These calculated values have been blurred a little, so none is exact

formula, system, functional, remark, result
silicon, nearest-neighbour configuration of interstitial Ni and Ga at a site normally held by Si, approximate HSE06, -, binding energy (positive if they attract) (Ga_Si(-1) + Ni_i(0) + h⁺ → Ga_Si–Ni_i(0)) 0.85 eV
monoclinic HfO2, Si on Hf's site next to Si on Hf's site, approximate HSE06, -, binding energy (positive if they attract) (Si_Hf(0) + Si_Hf(0) → Si_Hf–Si_Hf(0)) 0.54 eV
monoclinic Ga2O3, Hf atom occupying a Ga site paired with a missing O atom, approximate HSE06, Hf_Ga–v_O(+3) has rearranged away from the named sites, binding energy (positive if they attract) (Fermi level at mid-gap) -1.19 eV